At the ML-r²SCAN level, W2B on AlSb(001) shows an interfacial energy of 1.87 J/m2. At the ML-r²SCAN level, ZrCr2 on Ga2AsSb(110) shows an interfacial energy of 0.05 J/m2.